Neural-network predictions (not simulated directly)

When CuZn(110)/PtTe₂ monolayer is calculated with ML-r2SCAN+rVV10, the rigid work of separation is 0.96 J m⁻².
When Os(0001)/Bi₂Te₃ monolayer is calculated with ML-r2SCAN+rVV10, the rigid work of separation is 1.92 J m⁻².
When Pt(100)/arsenene monolayer is calculated with ML-r2SCAN+rVV10, the rigid work of separation is 2.29 J m⁻².
When Ru(101̄1)/BiOBr monolayer is calculated with ML-r2SCAN+rVV10, the rigid work of separation is 0.65 J m⁻².